Machine-learning estimates for known or invented materials.

Crystal, Space group, System, Theory, Remark, Result
tetragonal Be2GeSiP4, I-4, "Ba_Be center, at the chemical potential limit most favorable to the defect", ML-r²SCAN with HSE06 band edges, further charges may be stable, formation energy for EF in the middle of the band gap 4.01 eV
monoclinic MgCuGe2BiS8, C2/c, -, ML-r²SCAN and r²SCAN+rVV10, -, low-frequency dielectric constant 16.5
ZrSi2O6, Pbcn, "neutral O vacancy, O-rich", ML-DFT (r2SCAN), -, energy of formation 5.96 eV
Ti5Sn3/Si(110), -, -, ML-DFT (r2SCAN), -, specific interfacial energy -0.08 J m⁻²
tetragonal Zr2NbSb, P42/mmc, -, ML-DFT (r2SCAN), -, compression modulus 128 GPa
LaRh/AlN(000-1), -, -, ML-r²SCAN with HSE06 band edges, this method failed a lab check, electron Schottky barrier 2.94 eV
amorphous Si79La21 oxide, -, -, an ML model of a learned potential, -, mass density ρm 3.07 g/cm^3
Cmcm Sr2Ta2O7(010) on Pnma Fe3C(010), -, -, ML-r²SCAN+rVV10, this method failed a lab check, work of separation (WoS) 1.47 J m⁻²
hexagonal Hf9Ti6B4Pb2C12(11-20) surface, P-62m, -, ML-DFT (r2SCAN), -, γ_surf 2.30 J m⁻²
Fe2CuGe2 on Ga2AsSb(001), -, -, ML-DFT (r2SCAN), -, specific interfacial energy 1.25 J m⁻²
trigonal Zn7Be16N15, P-31m, "neutral V_N center, N-rich", ML-DFT (r2SCAN), -, energy of formation 1.64 eV
SnO2(101) [P42/mnm]/GdTaO4(010) [P2/c] interface, -, -, ML-r²SCAN+rVV10 with HSE06 band edges, 4f levels left out, valence band offset Ev(SnO2) − Ev(GdTaO4) 0.16 eV